Estimated by a model fitted to DFT

bcc Nb (100)/hexagonal NiAs (101̄1) interface by ML-r2SCAN+rVV10 -> work of separation 3.99 J/m²
tetragonal FeNi (001)/tetragonal YB₄ (001) interface by ML-r2SCAN+rVV10 -> work of separation 4.46 J/m²
C2/m Ni3Sn4(001) on F-43m ZrCoBi(100) by ML-r2SCAN+rVV10 (remark: this method failed a lab check: work of separation) -> work of separation 2.2 J/m²
TaN (101̄0) (P6̄2m)/cubic ScSe (100) interface by ML-r2SCAN+rVV10 -> work of separation 2.73 J/m²